ML-DFT-r2SCAN gives Hf$_{19}$Fe$_{2}$As$_{8}$ (space group P-1) an atomisation energy per atom including spin-orbit effects of 5.80 eV per atom. ML-r²SCAN+rVV10 gives Ir2Pt (space group P-3m1) an atomisation energy per atom including spin-orbit effects of 6.18 eV per atom. ML-r²SCAN+rVV10 predicts that Y$_{22}$U$_{9}$P$_{8}$S$_{5}$ (space group Cmmm) has an atomisation energy per atom including spin-orbit effects of 5.38 eV per atom. ML-DFT-r2SCAN gives CaAlVNi$_{18}$Ag (space group P6$_{3}$/mmc) an atomisation energy per atom including spin-orbit effects of 4.43 eV per atom. ML-DFT-r2SCAN predicts that ZrIrFe3 (space group P2/m) has an atomisation energy per atom including spin-orbit effects of 5.48 eV per atom. ML-DFT-r2SCAN predicts that Zr$_{18}$Al$_{2}$CuTe$_{2}$S (space group P4/mmm) has an atomisation energy per atom including spin-orbit effects of 5.38 eV per atom. ML-DFT-r2SCAN predicts that Ca$_{2}$YNbO$_{6}$ (space group I4/m) has an atomisation energy per atom including spin-orbit effects of 6.53 eV per atom. ML-DFT-r2SCAN gives Pt$_{2}$VGe (space group Pmma) an atomisation energy per atom including spin-orbit effects of 5.14 eV per atom. ML-DFT-r2SCAN gives Sc$_{2}$(GeO$_{3}$)$_{3}$ (space group Pnnm) an atomisation energy per atom including spin-orbit effects of 5.73 eV per atom. ML-DFT-r2SCAN gives YPtTi2 (space group Cmcm) an atomisation energy per atom including spin-orbit effects of 5.33 eV per atom. ML-DFT-r2SCAN predicts that Ca2RuGa2 (space group Immm) has an atomisation energy per atom including spin-orbit effects of 3.56 eV per atom. ML-DFT-r2SCAN predicts that Y$_{2}$NiCu$_{2}$ (space group C2/m) has an atomisation energy per atom including spin-orbit effects of 4.36 eV per atom. ML-DFT-r2SCAN gives Sc$_{2}$Ga$_{2}$Te (space group R-3m) an atomisation energy per atom including spin-orbit effects of 4.03 eV per atom. ML-DFT-r2SCAN predicts that CaY2F8 (space group C2/m) has an atomisation energy per atom including spin-orbit effects of 5.90 eV per atom. ML-DFT-r2SCAN gives Al$_{2}$(CO$_{3}$)$_{3}$ (space group P2$_{1}$/c) an atomisation energy per atom including spin-orbit effects of 6.10 eV per atom. ML-DFT-r2SCAN gives Na$_{2}$AuH$_{3}$ (space group C2/c) an atomisation energy per atom including spin-orbit effects of 2.32 eV per atom. ML-DFT-r2SCAN gives ZrIrZn11 (space group C2/m) an atomisation energy per atom including spin-orbit effects of 2.38 eV per atom. ML-DFT-r2SCAN gives YZr$_{2}$Zn$_{8}$Cu$_{4}$Ir$_{4}$ (space group P-3m1) an atomisation energy per atom including spin-orbit effects of 3.99 eV per atom. ML-DFT-r2SCAN predicts that Cu4Ag3 (space group I4/mmm) has an atomisation energy per atom including spin-orbit effects of 3.42 eV per atom. ML-DFT-r2SCAN predicts that RbCrAsO$_{6}$ (space group C2) has an atomisation energy per atom including spin-orbit effects of 4.35 eV per atom. ML-DFT-r2SCAN predicts that Si$_{3}$PtGe$_{2}$ (space group P4mm) has an atomisation energy per atom including spin-orbit effects of 4.57 eV per atom. ML-r²SCAN+rVV10 predicts that GdInCl$_{6}$ (space group C2) has an atomisation energy per atom including spin-orbit effects of 3.82 eV per atom. ML-DFT-r2SCAN predicts that Ba$_{3}$Pt$_{7}$Sn$_{2}$ (space group R-3m) has an atomisation energy per atom including spin-orbit effects of 4.75 eV per atom. ML-DFT-r2SCAN predicts that Sn$_{5}$Ge (space group Cmmm) has an atomisation energy per atom including spin-orbit effects of 2.98 eV per atom.